# Neural-network predictions for known or invented materials (not simulated directly)

ML-r²SCAN+rVV10 with HSE06 band edges run on NiAl(110) on TiO2(101) (anatase structure) finished: n-SBH = 0.10 eV
ML-r²SCAN+rVV10 run on Cs2NbSeS2 (C2/m) (remark: without LO-TO splitting) finished: highest optical phonon frequency at Γ = 457 cm^-1
ML-DFT (r2SCAN) run on La₃STe₂(010) (Cmmm) finished: work function Φ = 2.62 eV
ML-r²SCAN+rVV10 run on Cs₂SnP₂ (Ibam) finished: shear modulus μ = 7.3 GPa